Estimates, from a fitted model

# ML-estimated formation enthalpy [eV/at.]
CdC₂O₂ = -0.76
CuIr = 0.07
K₂Ti₃O₇ = -3.06
Sr₃Ta₃N₇ = -1.36
Sr6HfSiSe5S5 = -2.00
ReH4AsO4 = -1.00
Si4Ni17 = -0.36
In₀.₉₃Pb₀.₀₇ = -0.03
Ni₂₃N₆ = 0.04
RbNa₂PdBrCl₄ = -1.59
DyCrN₃O₁₃ = -0.98
TbB = -0.52
Zr₀.₉₄Sc₀.₀₆O₁.₉₇₀₉ = -3.81
Ce₂Al₃ = -0.51
Zn₆As₄S₉ = -0.60
Ca₀.₃Y₀.₂₆F₂.₇ = -2.53